* gold (001)–aluminum nitride (10−10) interface: ML-r²SCAN+rVV10 (remark: this method failed a lab check) W_sep 1.90 J/m²
* hexagonal Fe (space group P6_3/mmc), dilute limit of Zr doping: ML-DFT-r2SCAN solution energy referenced to the solute's elemental chemical potential 0.46 eV
* triclinic C14H11F2Gd3O (space group P-1): ML-DFT-HSE06 predicted E_gap 3.63 eV
* BaRh2Ga2 (space group P-1): ML-DFT-PBEsol electrical resistivity at 300 K 69 uOhm cm
* orthorhombic Y2Ir3Au (space group Cmcm): ML-DFT-r2SCAN G 57 GPa
* tetragonal Cu2MgGeTe4 (space group I-42m), substitutional Nb on the Cu site, optimal growth conditions for forming the defect: ML-r²SCAN+rVV10 with HSE06 band edges (remark: further charges may be stable) formation energy for E_F in the middle of the band gap 2.97 eV
* amorphous Sb64Y20Pt16 oxynitride with 22% N: ML-DFT-r2SCAN (remark: a learned potential made the glass) ΔE_f -1.73 eV per atom
* Nb (space group Im-3m), dilute Pt solute: ML-DFT-r2SCAN solution energy referenced to the solute's elemental chemical potential -1.91 eV